Approximate values from a learned model for possibly hypothetical materials (not calculations):

| compound | symmetry | case | theory | remark | result |
|---|---|---|---|---|---|
| β-Ga1.25Al0.75O3/β-Al0.25In0.25Ga1.5O3 heterojunction, (010) orientation, at the in-plane lattice constant of β-Al0.5In0.25Ga1.25O3 | - | - | an ML model of a dielectric-dependent hybrid + spin-orbit coupling | this method failed a lab check | Ec(β-Al0.25In0.25Ga1.5O3) - Ec(β-Al0.75Ga1.25O3) -0.75 eV |
| LaPd5/AlGaN2(10-10) Schottky contact | - | - | ML-r2SCAN with HSE06 band edges | this method failed a lab check | n-type Schottky barrier 2.24 eV |
| Ca2ZrO4 (110) | I4/mmm | from the bulk band edges | ML-HSE06 | - | ionization potential 6.55 eV |
| Nb2V2AuO10F10 | P-1 | - | ML-HSE06 | - | estimated VBM–CBM gap 2.32 eV |
| LiNi2AlO4 (101) | I-42m | from the bulk band edges | ML-r²SCAN | - | ionization potential 5.00 eV |
| orthorhombic scandium molybdate | - | Co substitutional on Sc, in the growth that favours it most | ML-r2SCAN with HSE06 band edges | further charges may be stable | formation energy for EF in the middle of the band gap 0.87 eV |
| Rb6Cd2HgC12N12 | Pca21 | - | ML-r2SCAN+rVV10 | - | electron effective mass m* 3.4 mₑ |
| amorphous SiO2/HfO2 with a mixed-oxide dipole layer (50% Bi, 50% Sm) | - | - | ML-r²SCAN | a learned potential made the glass; this method failed a lab check; the HfO2 is largely crystalline | change in threshold voltage -0.634 V |
| Y4ScN5 | I4/m | - | ML-r²SCAN | - | estimated VBM–CBM gap 0.56 eV |
| Li2USeS2 | P2/m | - | ML-r²SCAN | without LO-TO splitting | top zone-centre optical mode 354 cm^-1 |
| magnesium metastannate (MgSnO3) | R-3 | Al substitutional on Sn | an ML model of the study of a defect (r2SCAN, against HSE06's band edges, with one trapped carrier's self-interaction removed) | further charges may be stable | defect formation energy at mid-gap under the most favorable growth conditions 1.36 eV |
| I-42d ZnSnAs2(100) on P42/mnm TiO2(110), fit 2 | - | - | ML-r2SCAN+rVV10 with HSE06 band edges | - | Ev(ZnSnAs2) - Ev(TiO2) 2.83 eV |